Surrogate-model predictions

[estimated HSE] cubic gallium(III) phosphide, Ti on the Ga site next to Zr on the Ga site: binding energy (positive if they attract) (Ti_Ga(0) + Zr_Ga(+1) → Ti_Ga–Zr_Ga(+1)) = 0.17 eV
[estimated HSE] cassiterite (stannic oxide), Ca on the Sn site next to Mg on the Sn site: binding energy (positive if they attract) (Ca_Sn(0) + Mg_Sn(0) → Ca_Sn–Mg_Sn(0)) = 1.79 eV